Estimated by a model fitted to DFT

[estimated r2SCAN+rVV10] P4/nmm AcOCl(001) on Fd-3m MgRh2O4(100): work of separation = 1.65 J/m2
[estimated r2SCAN+rVV10] tetragonal NbRu(101)/trigonal Nd2O2Se(01-11) stack (remark: this method failed a lab check: work of separation): work of separation = 1.74 J/m2
[estimated r2SCAN+rVV10] Cu3Au(111)–SnO2(100) (rutile structure) interface (remark: this method failed a lab check: a work of adhesion's change between two substrates): work of separation = 1.27 J/m2
[estimated r2SCAN+rVV10] CsCl-type PrMg(100)/rhombohedral Ti8C5(01-12) stack: work of separation = 1.9 J/m2